README: all listed values are machine-learned estimates of what the stated method would give and should not be cited as calculations or measurements. Some random noise has been added.

For a single F interstitial in the interfacial region of Sb/Si(111) (remark: an idealized interface), surrogate r2SCAN gives the dopant segregation energy (positive if the dopant prefers the semiconductor interior to every interface site) as -1.77 eV.
Within the surrogate HSE06 approximation, the complex binding energy (sum of the two neutral formation energies minus that of the neutral pair) for the first-neighbour pair formed by one Li atom in an interstitial position and C on the Zr sublattice in ZrSiO4 (I41/amd) takes the value 2.59 eV.
The predicted binding energy (separated minus paired, all defects neutral) for the nearest-neighbour pair of one La atom in place of a host Ge atom and the Fe_i defect in germanium, using surrogate HSE06, is 2.2 eV.
The short answer is that the surrogate HSE06 neutral-interstitial binding energy for silicon containing a single S interstitial attached to the Te3V complex is about 2.0 eV.
For a system consisting of an interface between Sb (arsenic type) and Ge(110) containing the F_i defect (remark: an idealized interface), the surrogate r2SCAN minimum segregation energy (interface minus semiconductor interior, at the most favourable site) is -1.0 eV.
For reference, the surrogate HSE06 total binding energy (fully separated minus clustered, neutral charge states throughout) for a vacancy whose nearest neighbours include three Sb and one Te in Si is 7.7 eV.
